Machine-learning estimates, not calculations

crystal	functional	remark	work of separation [J/m²]
Ni(001)/Al-terminated Nb2AlC(0001) (211 MAX structure)	ML-predicted r2SCAN+rVV10	this method has passed no lab check, and failed one on pairs that react	4.7
P6/mmm MgB2(10-11) on Pa-3 PdAs2(110)	ML-predicted r2SCAN+rVV10	-	1.9
cubic Li2Te(110)/tetragonal AlInP2(112) [zincblende (110)] stack	ML-predicted r2SCAN+rVV10	-	0.4
Pnma Ni2Si(101) on P63/mmc PtSb(10-10)	ML-predicted r2SCAN+rVV10	-	2.1
monoclinic Cu2SiS3(010)/SnSe(111) (Cmcm) stack	ML-predicted r2SCAN+rVV10	-	0.4
P-3m1 SrZn2P2(0001) on R-3m B(01-12)	ML-predicted r2SCAN+rVV10	-	2.1
cubic Ag(100)/cubic Mg2Ge(110) stack	ML-predicted r2SCAN+rVV10	this method failed a lab check: work of separation	1.6
cubic AlP(100)/tetragonal ZnSiAs2(100) stack	ML-predicted r2SCAN+rVV10	-	1.8
tetragonal Gd2BiO2(103)/tetragonal Ti4O5(100) stack	ML-predicted r2SCAN+rVV10	-	1.8
hexagonal Be(0001)/trigonal SrGeTeO6(0001) stack	ML-predicted r2SCAN+rVV10	this method failed a lab check: work of separation	0.5
P4/mbm Hf3Si2(100) on Fm-3m Co(111)	ML-predicted r2SCAN+rVV10	-	3.7
orthorhombic AuSn4(010)/hexagonal HfB2(10-11) stack	ML-predicted r2SCAN+rVV10	-	1.9
Ca(001) on MoN(10−11) (δ-MoN structure)	ML-predicted r2SCAN+rVV10	this method has passed no lab check, and failed one on pairs that react	2.7
Fm-3m PtIn2(110) on Fm-3m Rh(100)	ML-predicted r2SCAN+rVV10	-	3.3
rhombohedral TlErS2(0001)/hexagonal CdBr2(0001) stack	ML-predicted r2SCAN+rVV10	-	0.2
hexagonal YSi2(10-10)/cubic ZrRh3(100) stack	ML-predicted r2SCAN+rVV10	-	6